| compound | functional | VBO (film relative to the substrate) [eV] |
|---|---|---|
| Fm-3m K2PdCl6(100) on Cmc21 Al4CO4(010) | ML-r2SCAN+rVV10 with HSE06 band edges | 0.2 |